Approximate values: calculated results with some random noise added.

In this work, the separation work for the hexagonal Ta2AlC(0001)/stannite Ag2ZnSnS4(103) interface (remark: this method failed a lab check: work of separation) at the approximate r²SCAN+rVV10 level is 3.30 J m⁻².
Approximate r²SCAN (VASP, relaxed, force limit: 0.01, k points: 3) predicts the segregation energy with respect to a bulk site for wide sample 9 of an amorphous Ti0.50(Si,Ge)0.50 contact on Si0.5Ge0.5 with B-for-Ge substitution at site 5 (plane 1, 4 Ti and 2 Ge in the first coordination shell) to be about 0.1 eV.
Result for H in an interstitial position complexed with a vacant Zn site in sphalerite (ZnS), approximate HSE06 level, binding energy for Fermi level at the conduction band minimum (isolated defects minus complex): about -0.01 eV.
For InAs/GaSb on InAs(001), we find the approximate HSE06 + spin-orbit coupling electron barrier from InAs into GaSb to be 1.11 eV.
This section concerns a cubic InP(110)/cubic CdSe(110) heterostructure, whose hole barrier from InP into CdSe in approximate r²SCAN+rVV10 with HSE06 band edges is about 0.60 eV.
Applied to B on Be's site next to a vacancy of Be in wurtzite BeO (P63mc), approximate PBE0 gives the binding energy for (B_Be–Va_Be)⁻ from B_Be⁺ + Va_Be²⁻ (isolated defects minus complex) as 1.6 eV.
Method: approximate r2SCAN; property: energy change on moving the impurity from the main interface site to a substitutional site in the germanium interior; structure: Tl in place of Ge or Si at the interface of Ge on Si(110) (1.59×10¹⁴ per cm²); value: about 0.03 eV.
If approximate r2SCAN is used for Rh with Mo in solid solution (500 K), the resulting segregation energy at the most favorable site is -0.15 eV.
When O at a substitutional site complexed with Al at a substitutional site in cubic diamond (C) is treated with approximate HSE06, the binding energy for (Al_C–O_C)²⁻ from Al_C⁻ + O_C⁻ (isolated defects minus complex) is about 2.8 eV.
The approximate HSE06 data give the metastable (3+/2+) triple donor level below the conduction band for a Si-on-N antisite defect complexed with a Mg atom occupying a Si lattice site in beta-Si3N4 as about 2.83 eV.
We report the approximate HSE06 2D migration barrier in the (0 0 1) plane for Fe_i migration in wurtzite GaN (P63mc, q=+2, unpaired electrons: 4) as 0.61 eV.
The predicted hole barrier from GaAs into In0.0625Al0.9375P0.5625Sb0.4375 for the GaAs/In0.0625Al0.9375P0.5625Sb0.4375 heterojunction, coherently strained to (110)-oriented GaAs, using approximate HSE06 + spin-orbit coupling, is -0.16 eV.
The binding energy for neutral pair from neutral constituents (isolated defects minus complex) for a Mn atom occupying a Ga lattice site complexed with an In atom occupying a Ga lattice site in wurtzite GaN (P63mc), according to approximate HSE06, is 0.6 eV.
At the approximate HSE06 level, the binding energy for (Ca_La–Sr_La)⁻ from Ca_La⁰ + Sr_La⁻ (isolated defects minus complex) for Ca on La's site next to Sr on La's site in rhombohedral LaAlO3 (R-3c) is about 0.1 eV.
According to approximate dielectric-dependent hybrid + spin-orbit coupling, the electron barrier from PbHfO3 into Sr0.5Ca0.5Zr0.5Ti0.5O3 for the PbHfO3/Sr0.5Ca0.5Zr0.5Ti0.5O3 heterojunction, coherently strained to (001)-oriented SrZr0.75Ti0.25O3 (remark: this method failed a lab check: barrier for electrons) equals -0.2 eV.
In the case of Li_i at the Ge/Si(110) heterointerface (1.59×10¹⁴ per cm²), the impurity energy in bulk germanium relative to bulk silicon from approximate HSE06 is about -0.1 eV.
The approximate r2SCAN result for the formation energy of a vacancy of migration of the Co_Cu–Va_Cu pair in fcc Cu (Fm-3m) is 1.20 eV.
